Machine-learning estimates, not calculations

Calculations on the Fm-3m Ni(111)/Fm-3m Al(100) interface with ML-estimated r2SCAN+rVV10 yield a work of interfacial separation of 4.07 J/m2.